ML estimates for possibly hypothetical materials (not first-principles results)

With ML-HSE06+SOC, we obtain for an Al₀.₀₆₂₅Ga₀.₉₃₇₅As/Al₀.₄₃₇₅Ga₀.₅₆₂₅As heterostructure, pseudomorphic on Zn₀.₉₃₇₅Cd₀.₀₆₂₅S(110) (remark: this method failed a lab check) a barrier height for holes going from Al₀.₀₆₂₅Ga₀.₉₃₇₅As to Al₀.₄₃₇₅Ga₀.₅₆₂₅As of 0.22 eV.
With ML-DFT (r2SCAN), we obtain for Li₉Ge₂Sb₃S₁₅ (R3c) a ΔHf of -0.93 eV/atom.
With ML-r2SCAN+rVV10, we obtain for cubic TiC(100) on trigonal MgBr₂(0001) (remark: this method failed a lab check) a work of separation of 0.29 J/m2.
With ML-hybrid DFT (HSE06), we obtain for GePo₃O₈ (Ia3̄) (remark: without LO-TO splitting) a highest Γ-point phonon frequency of 770 cm⁻¹.